Task: estimate the ML-DFT-r2SCAN result for Au2 Pd3 Zr2 (Im-3m).
Answer: elastic constant (C11) 221 GPa

Q: What does ML-r2SCAN+rVV10 give for Cl13 In3 Rb2 Te3 (P4/mbm)?
A: The elastic constant (C11) is 26 GPa.

Q: What does ML-DFT-r2SCAN give for Ag2 Ca6 In7 (C2/m)?
A: The elastic constant (C11) is 72 GPa.

Q: What does ML-DFT-r2SCAN give for Ag1 Al4 Cu3 Y2 (P-4m2)?
A: The elastic constant (C11) is 154 GPa.

Task: estimate the ML-r2SCAN+rVV10 result for As3 Bi5 La8 Se4 Sm6 Te8 (P-42m).
Answer: elastic constant (C11) 114 GPa

Task: estimate the ML-r2SCAN+rVV10 result for Li3 S5 Se7 Si3 Sr3 (P2_1).
Answer: elastic constant (C11) 63 GPa

Q: What does ML-DFT-r2SCAN give for Cu3 Ge2 Mg2 (C2/m)?
A: The elastic constant (C11) is 140 GPa.

Task: estimate the ML-DFT-r2SCAN result for Ca1 O6 Te1 Ti1 (P-31c).
Answer: elastic constant (C11) 259 GPa

Task: estimate the ML-DFT-r2SCAN result for Cr1 Ni6 Pt1 (P4/mmm).
Answer: elastic constant (C11) 285 GPa

Task: estimate the ML-r2SCAN+rVV10 result for Nb2 S8 Te1 (I422).
Answer: elastic constant (C11) 55 GPa

Q: What does ML-DFT-r2SCAN give for La5 Si2 Zn1 (I4/mcm)?
A: The elastic constant (C11) is 76 GPa.

Task: estimate the ML-DFT-r2SCAN result for Bi1 O6 Sn1 Te2 (P1).
Answer: elastic constant (C11) 85 GPa

Task: estimate the ML-DFT-r2SCAN result for Cu3 Ru1 Si4 (Pca2_1).
Answer: elastic constant (C11) 272 GPa

Q: What does ML-DFT-r2SCAN give for LaY3Bi34 (R-3m)?
A: The elastic constant (C11) is 65 GPa.

Task: estimate the ML-DFT-r2SCAN result for Ir1 Nb6 Pt1 (Pm-3).
Answer: elastic constant (C11) 436 GPa

Task: estimate the ML-DFT-r2SCAN result for Cs2 Ge1 N2 Pu2 Sn1 (P6_3/mmc).
Answer: elastic constant (C11) 79 GPa

Task: estimate the ML-r2SCAN+rVV10 and r2SCAN result for AgInGeO4 (I-4).
Answer: elastic constant (C11) 102 GPa

Task: estimate the ML-DFT-r2SCAN result for Au1 F5 (C2/m).
Answer: elastic constant (C11) 38 GPa

Q: What does ML-r2SCAN+rVV10 give for Co2 Nb4 Pd1 S12 (C2/m)?
A: The elastic constant (C11) is 50 GPa.

Q: What does ML-DFT-r2SCAN give for Ga1 Ir1 Tb1 (Pnma)?
A: The elastic constant (C11) is 174 GPa.

Task: estimate the ML-r2SCAN+rVV10 result for As1 S1 Sb2 Th2 (Immm).
Answer: elastic constant (C11) 156 GPa

Task: estimate the ML-r2SCAN+rVV10 result for Bi1 La1 Mg1 Te1 (R3m).
Answer: elastic constant (C11) 73 GPa

Q: What does ML-DFT-r2SCAN give for Cu2 Ga7 In6 Sc2 Zn18 (I4/mmm)?
A: The elastic constant (C11) is 121 GPa.

Q: What does ML-DFT-r2SCAN give for Al2 C1 Ga2 Ge6 Y10 (Cmcm)?
A: The elastic constant (C11) is 157 GPa.